| compound | symmetry | theory | result |
|---|---|---|---|
| CaLaPd₆ | P6̄m2 | ML-r2SCAN | width of hyperbolic range 0.000 eV |
| GaSF | P3m1 | ML-r2SCAN+rVV10 and r2SCAN | size of hydrostatic d 4.25 pC/N |
| CaPdAu₃ | Pmn2₁ | ML-r2SCAN+rVV10 | interband ε2 (1.5 eV) 20.0 |
| Be(AsH₃)₂F₂ | P2₁/c | ML-r2SCAN with spin–orbit coupling | valence spin splitting 0.00 meV |